Within ML-r2SCAN+rVV10, amorphous B35Co17H32Zr16 (mass density 1.457 g cm⁻³) (remark: a learned potential made the glass) is found to have a formation energy of -0.2 eV atom⁻¹.
single-layer SnSe2 on a TiN(100) electrode was studied in ML-r2SCAN+rVV10 with HSE06 band edges (remark: this method failed a lab check), where its Schottky barrier Φ_n equals 0.0 eV.
A neutral Cu vacancy in Cu2PbSiTe4 in I-42m (Cu-rich) was studied in ML-r2SCAN+rVV10, where its E_f equals 0.0 eV.
As5Ga2K2P2 in P2_1/c was studied in ML-HSE, where its predicted E_g equals 1.8 eV.
BaLaRaRh in P4/nmm was studied in ML-r2SCAN+rVV10, where its rigidity modulus equals 8 GPa.
Sr6Sn7Bi2P22 in R-3m (at 300 K) was studied in ML-r2SCAN+rVV10, where its k_L (no isotope scattering) equals 2.2 W/mK.
Within ML-r²SCAN, the (010) facet of Mo2Sc3Si2 in Cmmm is found to have an E_surf of 1.3 J m⁻².
Within ML-GGA-PBEsol, H2MoRu in P4/mmm is found to have a bulk modulus K of 288 GPa.